Estimates from a network trained on simulations for materials that may not exist (not calculations)

| compound | symmetry | method | remark | result |
|---|---|---|---|---|
| tetragonal Ag₂Ga₃Ge | P-4m2 | ML-r²SCAN | - | formation energy 0.09 eV/atom |
| (0 0 1)-oriented tetragonal AgHg₂AlTe₄ surface | I-42m | ML-r²SCAN | - | ionisation energy 5.29 eV |
| a-SiO₂–Y₂O₃ (69.3 mol% SiO₂, 30.7 mol% Y₂O₃) | - | ML-r2SCAN+rVV10 | a learned potential made the glass | dens. 3.83 g/cc |
| triclinic BaSbF₆ | P-1 | ML-r2SCAN+U and HSE06 | - | ε_∞ 2.41 |